{"compound": "Hf2Si contact on InAlAs2 (001)", "method": "ML-DFT (r2SCAN)", "interface energy E_int [J/m2]": 0.51}
{"compound": "CaCoIrAl2", "space_group": "I-4m2", "method": "ML-DFT (r2SCAN)", "shear modulus G [GPa]": 45.9}
{"compound": "Mg4Fe7Ge6(111) slab", "space_group": "Im-3m", "method": "an ML model of the study of adsorption in HSE06+D4 (starting from r2SCAN's structures)", "HSE06+D4 adsorption energy of oxygen [eV]": -0.92}
{"compound": "Hf4Sc18As3P11(010) slab", "space_group": "P2_1/m", "method": "ML-DFT (r2SCAN)", "surface energy [J/m2]": 1.33}